Surrogate-model predictions

Q: What does ML-predicted HSE06 give for W at an Al site beside Fe in place of one Al atom in wurtzite AlN?
A: The binding energy (positive if they attract) (Fermi level at the conduction band's bottom) is -0.05 eV.